Estimated by a model fitted to DFT

## tetragonal Sr$_{4}$P$_{2}$O(001) with a hexagonal Pt$_{2}$Si$_{3}$(0001) overlayer
surrogate r2SCAN+rVV10 results
remark: this method failed a lab check: work of separation
work of separation W$_{sep}$: 1.72 J/m2

## cubic Ti$_{3}$AlN(111) with a cubic ScNi$_{2}$(111) overlayer
surrogate r2SCAN+rVV10 results
work of separation W$_{sep}$: 4.65 J/m2

## cubic GaP(110) with an orthorhombic V$_{2}$MoO$_{8}$(010) overlayer
surrogate r2SCAN+rVV10 results
work of separation W$_{sep}$: 1.31 J/m2

## cubic NaF(100) with a cubic KBr(110) overlayer
surrogate r2SCAN+rVV10 results
work of separation W$_{sep}$: 0.25 J/m2

## cubic FeCo(110) with a cubic HfMo$_{2}$(110) overlayer
surrogate r2SCAN+rVV10 results
work of separation W$_{sep}$: 4.45 J/m2

## cubic PbTiO$_{3}$(110) with a trigonal ThCu$_{2}$P$_{2}$(0001) overlayer
surrogate r2SCAN+rVV10 results
work of separation W$_{sep}$: 0.68 J/m2

## Fddd TiSi2(001) on P63/mmc Mo2GaC(0001)
surrogate r2SCAN+rVV10 results
work of separation W$_{sep}$: 4.87 J/m2

## Fm-3m NbN(100) on C2/m In2Si2O7(010)
surrogate r2SCAN+rVV10 results
remark: this method failed a lab check: work of separation
work of separation W$_{sep}$: 2.12 J/m2

## film of V(110) on Na$_{2}$O(111)
surrogate r2SCAN+rVV10 results
remark: this method failed a lab check: a work of adhesion's change between two substrates
work of separation W$_{sep}$: 0.45 J/m2

## orthorhombic PdSi(101) with a hexagonal YCu$_{5}$(0001) overlayer
surrogate r2SCAN+rVV10 results
work of separation W$_{sep}$: 2.96 J/m2

## orthorhombic Pd$_{3}$Te$_{2}$(021) with a cubic CoSi$_{2}$(111) overlayer
surrogate r2SCAN+rVV10 results
work of separation W$_{sep}$: 2.44 J/m2

## cubic Co$_{2}$MnSn(111) with a TiSi$_{2}$(010) [Fddd] overlayer
surrogate r2SCAN+rVV10 results
work of separation W$_{sep}$: 4.2 J/m2